# Approximate values from a learned model for materials that may not exist

At the ML-DFT (r2SCAN) level, the scandium platinum boride Sc$_3$PtB$_4$ (No. 47) shows an interband ε2 (0.75 eV) of 30.0.

According to ML-DFT (r2SCAN), Y$_3$BNi$_8$ (No. 160) has an interband ε2 (0.75 eV) of 60.

According to ML-DFT (r2SCAN), the La-Ga compound LaGa$_2$ (No. 65) has an interband ε2 (0.75 eV) of 17.7.

According to ML-DFT (r2SCAN), the Ba-Pt-Zn compound Ba$_2$PtZn$_2$ (No. 4) has an interband ε2 (0.75 eV) of 42.5.

According to ML-DFT (r2SCAN), the Co-Au-In compound Co$_4$AuIn (No. 216) has an interband ε2 (0.75 eV) of 45.5.

At the ML-DFT (r2SCAN) level, the titanium copper germanide Ti$_6$CuGe (No. 141) shows an interband ε2 (0.75 eV) of 60.

At the ML-DFT (r2SCAN) level, La2Ni2Al (Cmmm) shows an interband ε2 (0.75 eV) of 46.4.

According to ML-DFT (r2SCAN), the hafnium gold germanide Hf$_3$Au$_4$Ge$_2$ (No. 189) has an interband ε2 (0.75 eV) of 25.4.

At the ML-DFT (r2SCAN) level, the Ba-Ga-Zn compound BaGa$_2$Zn$_2$ (No. 1) shows an interband ε2 (0.75 eV) of 32.6.

According to ML-DFT (r2SCAN), La$_2$CCu (No. 38) has an interband ε2 (0.75 eV) of 26.9.

According to ML-r2SCAN+rVV10, the rubidium nickel gold oxide Rb$_5$NiAuO$_2$ (No. 63) has an interband ε2 (0.75 eV) of 2.79.

According to ML-DFT (r2SCAN), RuAlNiZn (F-43m) has an interband ε2 (0.75 eV) of 20.5.